Compound, Symmetry, Case, Method, Remark, Result
AcBi5O9, Cm, -, ML-DFT (r2SCAN), -, hole mass 3 m_e
Tl(0001)–β-gallia-structured Ga₂O₃(100) interface, -, -, ML-r²SCAN+rVV10 with HSE06 band edges, -, electron barrier 0.2 eV
F-43m BAs(110) on I-42m Zr3GeO8(001), -, -, ML-r²SCAN+rVV10 with HSE06 band edges, -, valence offset (film less substrate) 4.2 eV
monoclinic W₆V₃Ta₃Lu, "C2, no. 5", (001) slab, ML-DFT (r2SCAN), -, surface energy 2.7 J/m²
orthorhombic IrNiKF₆, "Imma, no. 74", -, ML-r²SCAN+U, -, formation energy -2.2 eV per atom
orthorhombic lithium magnesium phosphate, "Cmcm, no. 63", "Mg-site vacancy, at the allowed chemical potentials that minimize its formation energy", ML-r²SCAN with HSE06 band edges, further charges may be stable, formation energy with Fermi level in mid gap -0.5 eV
trigonal Ir₂NbLa₂₁, "P3̄m1, no. 164", -, ML-DFT (r2SCAN), -, plasma frequency 2.1 eV
tetragonal V₂ScLaTe₈, "I4̄, no. 82", "K in an interstitial position, at the allowed chemical potentials that minimize its formation energy", ML-r²SCAN with HSE06 band edges, further charges may be stable, formation energy with Fermi level in mid gap 2.0 eV
Li2YBiTe, R-3m, -, ML-DFT (r2SCAN), -, electronic permittivity by r2SCAN 10
La0.5Bi0.5ScO3/Ba0.5Pb0.5HfO3 on Ba0.5Sr0.5Hf0.25Sn0.75O3(001), -, -, an ML model of a dielectric-dependent hybrid + SOC, this method failed a lab check, hole barrier from the first layer into the second 0.3 eV
GaAs0.1875Sb0.8125/In0.25Al0.75As0.25Sb0.75 on In0.17Ga0.83As(110), -, -, ML-HSE06 + SOC, this method failed a lab check, hole barrier from the first layer into the second 0.3 eV
tetragonal Ti₄SbTe₃, "I4/mmm, no. 139", (103) slab, an ML model of the study of adsorption in HSE06 (starting from r²SCAN's structures), -, adsorption energy of CO by HSE06 -1.5 eV
β-Al₁.₂₅In₀.₅Ga₀.₂₅O₃/β-Ga₂O₃ on β-Al₀.₇₅Ga₁.₂₅O₃(2̄01), -, -, an ML model of a dielectric-dependent hybrid + SOC, this method failed a lab check, hole barrier from the first layer into the second 0.2 eV
Hf5Ge3 on Ge(111), -, -, ML-DFT (r2SCAN), -, interface energy 0.8 J/m²
orthorhombic MgRb₂Ge₄, "Pccn, no. 56", (010) slab, ML-DFT (r2SCAN), -, ionization potential 2.8 eV
monoclinic CaFe₃O₁₃N₃, "P2₁/m, no. 11", -, ML-hybrid DFT (HSE06), -, predicted band gap 3.3 eV